Predictions of a model fitted to DFT for real and hypothetical materials.

[ML-r2SCAN with hybrid band edges] amorphous Be2La2O5/InGaAs2 (remark: a learned potential made the glass; this method failed a lab check): CBM of Be2La2O5 relative to InGaAs2 = 3.08 eV
[ML-r2SCAN+rVV10, from the Fermi surface] Sc2ZrSe4 [#65]: mean plasma energy ħω_p = 3.87 eV
[ML-r2SCAN+rVV10 with HSE06 band edges] Sr3BiN(110) [Pm-3m] with a ZrN(100) [Fm-3m] overlayer (remark: this method failed a lab check): ΦBn = 0.33 eV
[ML-r2SCAN] Ag2GaAlSe4 [#82]: incompressibility = 58 GPa